The numbers that follow are not calculations or measurements: all are machine-learned estimates of what the specified method would give. Some random noise has been added.

For reference, the ML-estimated HSE06 binding energy (separated minus paired, all defects neutral) for Cl at a site normally held by O and one Ag atom in an interstitial position in adjacent positions in the rutile TiO2 lattice is -0.1 eV.
The ML-estimated r2SCAN prediction for the best-site segregation energy (interface minus semiconductor interior) of interstitial Fe at the interface between Rh2Sb and Si(001) (remark: an idealized interface) is -1.58 eV.
Method: ML-estimated r2SCAN; property: minimum segregation energy (interface minus semiconductor interior, at the most favourable site); structure: interstitial Na where PdGa5 meets Si(110) (remark: an idealized interface); value: -1.41 eV.
Estimated relaxed adhesion energy (work per area to split the interface, minimized over which surface keeps the impurity) for TaN-ended ε-TaN-type TaN(11-21) covered first with N at an areal density of 8.6 nm^-2 and then with Tl(0001) (remark: not checked against measurements) (ML-estimated r2SCAN): 0.4 J/m2.
Result for an interstitial F atom where PdSi meets Si(110) (remark: an idealized interface), ML-estimated r2SCAN level, segregation energy per atom (most stable interface position minus a position inside the semiconductor): -0.97 eV.
Property: interface segregation energy; system: the Sc_i defect at the interface of Yb on Si(111) (remark: an idealized interface); ML-estimated r2SCAN value: -2.07 eV.
